Surrogate-model predictions

[estimated HSE06] m-zirconium oxide, zinc-indium pair (Zn_{Zr}–In_{Zr}) (remark: shallow levels aren't counted): transition level above valence band (+1/0) = 0.44 eV
[surrogate HSE06] monoclinic HfO2 (P21/c), Se on O's site next to Sn on Hf's site (remark: shallow levels aren't counted): transition level above valence band (+2/0) = 1.71 eV
[ML-estimated HSE06] wurtzite gallium(III) nitride (P6_3mc), gallium divacancy (V_{Ga}–V_{Ga}) (remark: shallow levels aren't counted): transition level above valence band (-3/-4) = 2.67 eV
[ML-HSE06] theta-Al2O3 (C2/m), Y on Al's site next to interstitial Cr (remark: shallow levels aren't counted): transition level above valence band (+3/+2) = 0.97 eV
[ML-estimated HSE06] beta-gallia (C2/m), tungsten-indium pair (W_{Ga}–In_{Ga}) (remark: shallow levels aren't counted): transition level above valence band (+3/+2) = 1.77 eV
[ML-estimated HSE06] 2H-aluminum nitride, tantalum-silicon pair (Ta_{Al}–Si_{Al}) (remark: shallow levels aren't counted): transition level above valence band (+1/0) = 4.77 eV
[surrogate HSE06] α-quartz silicon dioxide (P3_221), nitrogen-vacancy pair (N_{i}–V_{O}) (remark: shallow levels aren't counted): transition level above valence band (0/-1) = 5.5 eV